{"formula": "Ba3(BO3)(PO4)", "sg": "P63mc", "xc": "ML-r2SCAN and PBEsol+U", "birefringence": 0.019}
{"formula": "Li1 O8 V3", "sg": "P21/m, #11", "xc": "ML-HSE06", "birefringence": 0.442}
{"formula": "Mn1 O8 Sr4 Te1", "sg": "Cmmm, #65", "xc": "ML-r2SCAN+U and HSE06", "birefringence": 0.025}
{"formula": "Bi1 O6 Ta1 Te1", "sg": "C2/c, #15", "xc": "ML-r2SCAN+U and HSE06", "birefringence": 0.157}